a-Hf₀.₇₉In₀.₁₄Ge₀.₀₇O₁.₉₃ by ML-r²SCAN with HSE06's shift (remark: a learned potential made the glass; this method failed a lab check) → estimated Tauc gap energy E_T 4.85 eV
a-Y₀.₇₉Al₀.₂₁OxNy (N/(N+O) = 0.3) by ML-r²SCAN with HSE06's shift (remark: a learned potential made the glass; this method failed a lab check) → estimated Tauc gap energy E_T 3.53 eV
amorphous Te60Hf40 oxide by ML-r²SCAN with HSE06's shift (remark: a learned potential made the glass; this method failed a lab check) → estimated Tauc gap energy E_T 3.80 eV
a-Ga₁₈Ge₅₀S₂₃Se₉ by ML-r²SCAN with HSE06's shift (remark: a learned potential made the glass; this method failed a lab check) → estimated Tauc gap energy E_T 0.77 eV
a-Zr₀.₅₄W₀.₃₅Zn₀.₁₁O₂.₂₄ by ML-r²SCAN with HSE06's shift (remark: a learned potential made the glass; this method failed a lab check) → estimated Tauc gap energy E_T 4.22 eV
a-Zn₀.₇₆W₀.₁₇Ge₀.₀₇O₁.₄₁ by ML-r²SCAN with HSE06's shift (remark: a learned potential made the glass; this method failed a lab check) → estimated Tauc gap energy E_T 3.51 eV
a-W₀.₉₇Al₀.₀₃O₂.₉₅₅ by ML-r²SCAN with HSE06's shift (remark: a learned potential made the glass; this method failed a lab check) → estimated Tauc gap energy E_T 3.95 eV
amorphous Hf57Al22Lu11Zn10 oxide by ML-r²SCAN with HSE06's shift (remark: a learned potential made the glass; this method failed a lab check) → estimated Tauc gap energy E_T 5.42 eV
a-Hf₀.₉₄Bi₀.₀₆O₁.₉₇ by ML-r²SCAN with HSE06's shift (remark: a learned potential made the glass; this method failed a lab check) → estimated Tauc gap energy E_T 4.85 eV
a-As₁₆Sb₂₇Se₄₅Te₁₂ by ML-r²SCAN with HSE06's shift (remark: a learned potential made the glass; this method failed a lab check) → estimated Tauc gap energy E_T 1.13 eV
amorphous As12Te54Se34 by ML-r²SCAN with HSE06's shift (remark: a learned potential made the glass; this method failed a lab check) → estimated Tauc gap energy E_T 0.71 eV
amorphous Hf53Si34Al13 oxide by ML-r²SCAN with HSE06's shift (remark: a learned potential made the glass; this method failed a lab check) → estimated Tauc gap energy E_T 5.87 eV
amorphous O35Ga28B21Si16 oxide by ML-r²SCAN with HSE06's shift (remark: a learned potential made the glass; this method failed a lab check) → estimated Tauc gap energy E_T 5.21 eV
a-Hf₀.₅₃Al₀.₂₅Ge₀.₂₂O₁.₈₇₅ by ML-r²SCAN with HSE06's shift (remark: a learned potential made the glass; this method failed a lab check) → estimated Tauc gap energy E_T 5.38 eV
amorphous Ge70Co30 oxide by ML-r²SCAN with HSE06's shift (remark: a learned potential made the glass; this method failed a lab check) → estimated Tauc gap energy E_T 4.42 eV
amorphous Ga44Ge30P26 oxide by ML-r²SCAN with HSE06's shift (remark: a learned potential made the glass; this method failed a lab check) → estimated Tauc gap energy E_T 4.66 eV
a-Al₀.₇₇Si₀.₁₃Na₀.₁O₁.₄₆₅ by ML-r²SCAN with HSE06's shift (remark: a learned potential made the glass; this method failed a lab check) → estimated Tauc gap energy E_T 5.62 eV
a-Ta₀.₇P₀.₃OxNy (N/(N+O) = 0.4) by ML-r²SCAN with HSE06's shift (remark: a learned potential made the glass; this method failed a lab check) → estimated Tauc gap energy E_T 3.42 eV
amorphous Si88Ta12 oxynitride with 27% N by ML-r²SCAN with HSE06's shift (remark: a learned potential made the glass; this method failed a lab check) → estimated Tauc gap energy E_T 4.14 eV
amorphous Si67P25B8 oxide by ML-r²SCAN with HSE06's shift (remark: a learned potential made the glass; this method failed a lab check) → estimated Tauc gap energy E_T 7.82 eV
a-Hf₀.₆₂Lu₀.₃₈OxNy (N/(N+O) = 0.5) by ML-r²SCAN with HSE06's shift (remark: a learned potential made the glass; this method failed a lab check) → estimated Tauc gap energy E_T 3.24 eV
amorphous B90Ta10 oxide by ML-r²SCAN with HSE06's shift (remark: a learned potential made the glass; this method failed a lab check) → estimated Tauc gap energy E_T 5.80 eV
a-Si₀.₈₆Sc₀.₁₄OxNy (N/(N+O) = 0.18) by ML-r²SCAN with HSE06's shift (remark: a learned potential made the glass; this method failed a lab check) → estimated Tauc gap energy E_T 5.30 eV
a-Sn₀.₆₂Si₀.₁₆Zn₀.₁₂Ga₀.₁O₁.₈₃ by ML-r²SCAN with HSE06's shift (remark: a learned potential made the glass; this method failed a lab check) → estimated Tauc gap energy E_T 2.66 eV
amorphous Sc93La7 oxynitride with 12% N by ML-r²SCAN with HSE06's shift (remark: a learned potential made the glass; this method failed a lab check) → estimated Tauc gap energy E_T 4.03 eV
a-Hf₀.₆₂Mg₀.₂₁W₀.₁₇O₁.₉₆ by ML-r²SCAN with HSE06's shift (remark: a learned potential made the glass; this method failed a lab check) → estimated Tauc gap energy E_T 4.30 eV
amorphous Si69Mg31 oxynitride with 32% N by ML-r²SCAN with HSE06's shift (remark: a learned potential made the glass; this method failed a lab check) → estimated Tauc gap energy E_T 5.34 eV
amorphous Si42Fe25B18Nb15 oxide by ML-r²SCAN with HSE06's shift (remark: a learned potential made the glass; this method failed a lab check) → estimated Tauc gap energy E_T 4.60 eV
a-B₀.₇₄Y₀.₁₉Al₀.₀₇O₁.₅ by ML-r²SCAN with HSE06's shift (remark: a learned potential made the glass; this method failed a lab check) → estimated Tauc gap energy E_T 6.88 eV
amorphous Ge56Te44 by ML-r²SCAN with HSE06's shift (remark: a learned potential made the glass; this method failed a lab check) → estimated Tauc gap energy E_T 0.34 eV
a-Sr₀.₅₇Zr₀.₄₃O₁.₄₃ by ML-r²SCAN with HSE06's shift (remark: a learned potential made the glass; this method failed a lab check) → estimated Tauc gap energy E_T 5.08 eV
a-As₂₇Ba₂₄S₁₂Se₃₇ by ML-r²SCAN with HSE06's shift (remark: a learned potential made the glass; this method failed a lab check) → estimated Tauc gap energy E_T 1.97 eV